* Hf2ZnSc2 (Immm): ML-DFT (r2SCAN) predicted band gap 0.00 eV